Learned estimates of DFT results for known or invented materials

ML-r2SCANh run on Cs2ScBiO4 (Pccn, no. 56) finished: ε_s = 10.2
ML-r2SCAN+rVV10 run on Ba3Bi2Te6 (R-3m), at 300 K finished: lattice thermal conductivity κ_pure of isotopically pure material = 1.11 W/m-K
ML-r2SCAN+rVV10 with HSE06 band edges run on 1L-ZrS2/TiSe2 (remark: this method failed a lab check) finished: n-SBH = 0.48 eV
ML-DFT-r2SCAN run on amorphous 87.6SiO2–12.4Na2O (mol%) (remark: a learned potential made the glass) finished: DC dielectric constant = 4.90
ML-DFT-r2SCAN run on Hf2Ga2N (Pmmn) finished: plasma frequency = 3.98 eV
ML-r2SCAN+U run on AuCrF7 (P1, no. 1) (remark: without LO-TO splitting) finished: maximum zone-center phonon frequency (no LO-TO splitting) = 702 cm^-1
ML-DFT-HSE06 run on BeSnSiO5 (P21/m, no. 11) finished: predicted band-gap energy = 4.94 eV
ML-DFT-HSE06 run on Ge(H3AsO4)2(H2AsO4)2 (P-1) finished: electronic part of the relative permittivity (ε_el) = 2.61